Approximate values from a learned model for possibly hypothetical materials (not first-principles results).

Task: estimate the ML-r2SCAN+rVV10 result for C₁₄H₈ClCrHgVO₃ (#4).
Answer: electron effective mass m* 12 mₑ